Estimates, from a fitted model

# ML-estimated fundamental band gap [eV]; ML-estimated Young modulus [gigapascals]
LaLiTe2, 1.84 47
Ba6Ru2SeN6, 0.47 64
As0.1Si0.9, 1.03 140
MoSrBa2O6, 2.84 110
Hg5GaInTe7.6O0.4, 0.60 38
Al1.01Cu0.33Se2.67, 1.52 46
AgYS2 (R-3m, no. 166), 2.66 60
Ru2Ag5F13, 2.23 33
Cs0.2Na0.8F (P6_3/mmc, no. 194), 10.16 53
Sn0.3Ca0.7Ge3Te4 (R3m, no. 160), 0.67 48
K4I1.8OF0.2, 2.84 24
BiInLa4S9 (P4_12_12, no. 92), 1.78 70
Ca0.72Cd0.28Se2, 1.94 60
MgKBr3, 6.22 28
Al0.12Ga0.88As, 1.55 110
NbHoSm2O7, 3.89 190
BBaGaO4, 5.17 90
Mn0.092Al0.138Fe2.63O4, 2.02 190
Co0.96Rb0.04O, 2.74 160
Fe2GdBO6, 2.22 180
HfK4Te4, 2.36 15
LaRbSe2O8, 5.05 62
TbCa4B3S10 (Cm, no. 8), 3.12 60
Sr2ZnAs2 (Cmc21), 1.31 72